Values estimated by a neural network for materials that may not exist (not simulated directly)

[ML-r2SCAN+rVV10] AuAl2(111)/monolayer GaTe contact: work per unit area to rigidly separate the interface = 0.44 J/m²